Rough figures, taken from calculations and perturbed at random

- beta-Ga2O3 (C2/m, #12), substitutional N impurity at the O site next to a substitutional Al impurity at the Ga site: approximate HSE06 binding energy (positive if they attract) (Al_Ga(0) + N_O(-1) → Al_Ga–N_O(-1)) -0.43 eV
- rutile O2Sn, vacant Sn site next to a substitutional Nb impurity at the Sn site: approximate HSE06 (remark: Nb_Sn–v_Sn can rearrange into a lower defect) transition level above valence band (-2/-3) 1.64 eV
- β-N4Si3 (P63/m, #176), substitutional P impurity at the Si site: approximate HSE06 (remark: some electrons of P_Si(-3) may be the host's own) transition level above valence band (-1/-3) 4.85 eV
- sapphire (Al2O3), substitutional Zr impurity at the Al site next to a substitutional F impurity at the O site: approximate HSE06 binding energy (positive if they attract) (between neutral defects) 1.94 eV
- tungstenite (S2W) (P63/mmc, #194), vacant W site next to a substitutional N impurity at the S site: approximate HSE06 binding energy (positive if they attract) (N_S(0) + v_W(0) → N_S–v_W(0)) 0.32 eV
- SiO2 (P3221), Cu migration by the interstitial mechanism, α-quartz, charge +1: approximate r2SCAN migration barrier (along [0 0 1]) 0.36 eV
- rhombohedral AlLaO3 (R-3c, #167), substitutional N impurity at the O site: approximate HSE06 transition level above valence band (+3/0) 1.11 eV
- 2H-MoS2 (P63/mmc), Nb on Mo's site next to interstitial H: approximate HSE06 binding energy (positive if they attract) (Nb_Mo(-1) + H_i(+1) → Nb_Mo–H_i(0)) 0.4 eV
- zinc-blende AsGa, substitutional N impurity at the As site next to a substitutional C impurity at the As site: approximate HSE06 binding energy (positive if they attract) (between neutral defects) -0.44 eV
- baddeleyite (O2Zr), substitutional Ti impurity at the Zr site next to a substitutional La impurity at the Zr site: approximate HSE06 transition level above valence band (0/-1) 0.66 eV
- hexagonal BN, substitutional O impurity at the N site next to B on the N site: approximate HSE06 binding energy (positive if they attract) (between neutral defects) 3.2 eV
- wurtzite AlN, Fe_{i} diffusion, q=0, unpaired electrons: 2: approximate HSE06 (remark: 2 of the search's elastic bands or relaxations gave no result, which could hide a lower path) migration barrier (within the (0 0 1) plane) 1.28 eV
- wurtzite GaN, migration of the B_{Ga}–Va_{Ga} pair, q=-3: approximate r2SCAN migration barrier (in all three dimensions) 1.86 eV
- B4 OZn, substitutional S impurity at the O site next to a substitutional Al impurity at the Zn site: approximate HSE06 binding energy (positive if they attract) (Al_Zn(+1) + S_O(0) → Al_Zn–S_O(+1)) -0.43 eV
- monoclinic HfO2 (P21/c), C on O's site next to Sr on Hf's site: approximate HSE06 (remark: the host may rearrange around C_O–Sr_Hf(+1)) transition level above valence band (+1/-1) 3.38 eV
- fcc Rh, migration of the In_{Rh}–Va_{Rh} pair: approximate r2SCAN migration barrier (in all three dimensions) 2.03 eV
- diamond cubic Si (Fd-3m), P on Si's site next to Sb on Si's site: approximate HSE06 transition level above valence band (+1/0) 0.56 eV
- periclase (MgO), substitutional Ti impurity at the Mg site next to a substitutional Na impurity at the Mg site: approximate HSE06 binding energy (positive if they attract) (between neutral defects) 5.09 eV
- zinc-blende AlAs (F-43m, #216), vacant As site next to a substitutional Te impurity at the As site: approximate HSE06 (remark: Te_As–v_As can rearrange into a lower defect) binding energy (positive if they attract) (Te_As(+1) + v_As(+1) → Te_As–v_As(+2)) -0.49 eV
- ordered Hf0.5Zr0.5O2 (Pc, #7), substitutional Sc impurity at the Hf site next to a substitutional Sc impurity at the Hf site, long-range-ordered alloy: approximate HSE06 transition level above valence band (0/-2) 1.3 eV
- 4H-CSi, vacant C site next to a substitutional Ge impurity at the Si site: approximate HSE06 binding energy (positive if they attract) (Fermi level at the valence band's top) 0.38 eV
- cubic O3Y2 (Ia-3, #206), O self-interstitial next to a substitutional F impurity at the O site: approximate HSE06 (remark: the host may rearrange around F_O–O_i(0)) binding energy (positive if they attract) (between neutral defects) 3.56 eV
- rutile O2Ti, Ge_{i} diffusion, q=+4: approximate r2SCAN (remark: The test that the top is a first-order saddle didn't settle) migration barrier (along [0 0 1]) 0.16 eV
- zinc-blende GaP (F-43m), N on P's site next to O on P's site: approximate HSE06 binding energy (positive if they attract) (between neutral defects) 0.8 eV